Output of a DFT surrogate:

With ML-r²SCAN+rVV10, we obtain for cubic NiAl(110) on an orthorhombic PtO2(110) substrate an interface dipole of -2.41 eV.

Calculations on La2Sr3Ir (space group R-3m) with ML-r2SCAN yield a magnetisation of 0.017 T.

With ML-r²SCAN+rVV10, we obtain for Si2TeSe3 (space group C2) a density of 4.20 g/cm³.

With ML-r2SCAN, we obtain for Ge3O3N2 (space group Cm) a largest longitudinal d of 2.6 pC/N.

With ML-r2SCAN, we obtain for YScAl3Sb7Mo12 (space group I4/mcm) a formation energy with spin-orbit coupling of -0.25 eV/atom.

With ML-r²SCAN+rVV10, we obtain for glassy Hf16.8La14.7Y5.1O63.4 (remark: a learned potential made the glass) a mean bond length of 2.296 Å.

With ML-r²SCAN+rVV10, we obtain for Cu5PbO3S (space group I4/mmm) a lead of parallel spins over the best other order of -7 meV per magnetic atom.

With ML-r2SCAN, we obtain for YPt2Sn2 (space group P21/m) an elastic constant (C66) of 20.4 GPa.